Estimates, from a fitted model

One useful number: CdPdO3 (cadmium palladium oxide) has an ML-estimated highest zone-centre phonon frequency of 594 cm^-1. One useful number: NiC6 (nickel carbide) has an ML-estimated highest zone-centre phonon frequency of 1484 cm^-1. One useful number: CsCuSi2 (cesium copper silicide) has an ML-estimated highest zone-centre phonon frequency of 607 cm^-1. One useful number: Ga3La4O12Pr has an ML-estimated highest zone-centre phonon frequency of 709 cm^-1.